A machine-learned model estimated all of the following values to approximate the stated functional; they are not calculations or measurements. Some random noise has been added.

We consider an extra Zn atom between lattice sites attached to a vacancy decorated with one B on adjacent substitutional sites in germanium, for which the ML-HSE06 trap binding energy (last interstitial only, all species neutral, positive if trapped) is 4.6 eV.
As for one In atom in place of a host Ge atom directly beside one vanadium atom in place of a host Si atom in SiGe, the pair stabilization energy (energy saved by combining two neutral defects into a neutral complex) with ML-HSE06 comes out at about 1.3 eV.
Entry for Al at a site normally held by Si located at the Si(110)/ZrSi2 (C49) boundary (remark: an idealized interface): ML-r2SCAN interfacial segregation energy (energy at the preferred interface site, taking the semiconductor interior as zero) = -0.9 eV.
With exchange and correlation described by ML-HSE06, the pair stabilization energy (energy saved by combining two neutral defects into a neutral complex) for the O-on-Ge substitution directly beside one Mn atom in an interstitial position in SiGe is 1.6 eV.
Going by ML-r2SCAN, the segregation energy (energy change on moving the dopant from inside the semiconductor to its most stable interface site) for interstitial N located at the SiGe(001)/amorphous Hf0.7Al0.3O1.59N0.18 boundary (remark: an idealized interface; a learned potential made the glass) should be about -1.8 eV.
For Pb(001) on MnP-type NiSi(111) with an amount of C equivalent to 1.22 ML trapped beneath the film (remark: this method has passed no lab check, and failed one on pairs that react), the work of adhesion (energy per area to part the interface into relaxed surfaces, leaving the impurity where the energy is lower) expected from ML-r2SCAN+rVV10 is 1.10 J/m².
At the ML-r2SCAN level, the dopant segregation energy for Sb on a host lattice site in the interfacial region of NbGe2/Si(001) (remark: an idealized interface) is -1.08 eV.
With exchange and correlation described by ML-r2SCAN+rVV10, the impurity-modified work of separation for Cu(001)/RuB2(110) (ruthenium diboride structure) with 1.1e15 atoms/cm² of Si between film and substrate (remark: this method has passed no lab check, and failed one on pairs that react) is 2.8 J/m².
If ML-r2SCAN is used for the Ag(111)/calcium hexaboride-type YB6(111) boundary decorated with 6.9 atoms/nm² of S (remark: not checked against measurements), the resulting relaxed separation work (lower of the values for leaving the impurity on the film or on the substrate) is about 0.2 J/m².
If you need the dopant segregation energy for a single Al atom replacing Si at the interface of TaCr2 on Si(111) (remark: an idealized interface), ML-r2SCAN gives -1.4 eV.
What does ML-r2SCAN+rVV10 give for the work of separation after relaxation of the Ag(111)/OsB2(210) (ruthenium diboride structure) interface with an amount of B equivalent to 1.22 ML (remark: this method has passed no lab check, and failed one on pairs that react)? 1.7 J/m2.
For a system consisting of the Au interstitial in the interfacial region of W/Si(110) (remark: an idealized interface), the ML-r2SCAN solute segregation energy (energy with the dopant at its preferred interface site less that with it in the semiconductor) is about -2.51 eV.
The predicted trap binding energy (last interstitial only, all species neutral, positive if trapped) for the complex formed when the Pd interstitial joins a single B3V defect in germanium, using ML-HSE06, is 3.3 eV.
ML-HSE06 predicts the binding energy for a complex of Co substituting for Ge and Ni occupying one Si site at nearest-neighbour separation in SiGe (remark: all defects neutral) to be 0.56 eV.
The ML-r2SCAN functional places the segregation energy (negative when the best interface site is more stable than a site inside the semiconductor) for a single vanadium interstitial at the boundary between Si(001) and a film of Ni3Sn4 (remark: an idealized interface) at -2.18 eV.
[ML-r2SCAN+rVV10] The relaxed adhesion energy (work per area to split the interface, minimized over which surface keeps the impurity) for Ta(110) bonded to MoN(10-10) (δ-MoN structure) with Mn at a coverage of 0.89 ML in between (remark: this method has passed no lab check, and failed one on pairs that react) is 4.3 J/m².
